crystal & symmetry & functional & unscreened plasma frequency [eV] \\
\hline
Eu3Ni2B6Ir4 & R-3m, no. 166 & ML-r2SCAN meta-GGA & 2.04 \\
ZrCo3B2 & R-3m, no. 166 & ML-r2SCAN meta-GGA & 3.80 \\
BaSr5Al3Zn & P4/nmm, no. 129 & ML-r2SCAN meta-GGA & 2.66 \\
SrSc7V7NiC15 & P1, no. 1 & ML-r2SCAN meta-GGA & 1.75 \\
La3Ni2PPt2O & Pm & ML-r2SCAN meta-GGA & 2.58 \\
Y10Pt5Sn & P4/nbm & ML-r2SCAN meta-GGA & 1.74 \\
Yb14MnNbSe25 & Fddd, no. 70 & ML-r2SCAN+rVV10 & 0.57 \\
Mg4ZrV3Rh8 & R3m, no. 160 & ML-r2SCAN meta-GGA & 2.43 \\
SrCa2Th2UTe4Se8 & C2/m, no. 12 & ML-r2SCAN+rVV10 & 1.60 \\
Cu3Au4 & I4/mmm, no. 139 & ML-r2SCAN meta-GGA & 8.03 \\
Y2Ni3CuSn4 & P-4m2, no. 115 & ML-r2SCAN meta-GGA & 4.89 \\
YK3Ni8 & R3m, no. 160 & ML-r2SCAN meta-GGA & 2.60 \\
Ga2Mo & C2/m, no. 12 & ML-r2SCAN meta-GGA & 2.88 \\
TiNiZn3 & Pm-3m, no. 221 & ML-r2SCAN meta-GGA & 2.86 \\
SrRh6Ga12 & R-3m, no. 166 & ML-r2SCAN meta-GGA & 2.94 \\
Ca2Zn3SiNi7 & Fmm2 & ML-r2SCAN meta-GGA & 3.32 \\
NiRhCuSn & F-43m, no. 216 & ML-r2SCAN meta-GGA & 5.81 \\
Y6Ti9SiBi8 & Amm2 & ML-r2SCAN meta-GGA & 1.41 \\
Ta21Te4Mo3S8 & C2/m, no. 12 & ML-r2SCAN+rVV10 & 2.09 \\
W2B3 & Fmmm, no. 69 & ML-r2SCAN meta-GGA & 6.65 \\
BaRu2Cu9 & P6/mmm, no. 191 & ML-r2SCAN meta-GGA & 3.36 \\
PdSb3 & Im-3, no. 204 & ML-r2SCAN+rVV10 & 3.62 \\
Sr2PtSi2 & Fmmm, no. 69 & ML-r2SCAN meta-GGA & 2.98 \\
MnRh2Co & P4/mmm & ML-r2SCAN meta-GGA & 5.27 \\